| Formula | Symmetry | Functional | Valence-band linear Rashba/Dresselhaus spin-splitting coefficient [eV Å] |
|---|---|---|---|
| FrMgSb | Pnma | ML-r2SCAN+SOC | 0.0000 |
| Hf2N2S | P63/mmc | ML-r2SCAN+SOC | 0.0000 |
| potassium tetrachloroiodate(III) | C2/c | ML-r2SCAN+SOC | 0.0000 |
| NaLi2NiF5 | P2_1 | ML-r2SCAN+SOC | 0.0623 |
| AgYSb2S5 | Cmc2_1 | ML-r2SCAN+SOC | 0.0924 |
| CsRbSn2I6 | P2_1/m | ML-r2SCAN+SOC | 0.0000 |
| Ni6GeO8 | P2 | ML-r2SCAN+SOC | 0.0678 |
| CaSnF6 | P312 | ML-r2SCAN+SOC | 0.0731 |